According to ML-r2SCAN shifted to the HSE06 gap, Cd1 O9 Sb2 Sr3 (P-3) has an efficiency of an ideal solar cell 0.5 μm thick by direct absorption of 0 %.
At the ML-r2SCAN shifted to the HSE06 gap level, Be1 F9 Pb1 Sb1 Sr1 (R3) shows an efficiency of an ideal solar cell 0.5 μm thick by direct absorption of 0 %.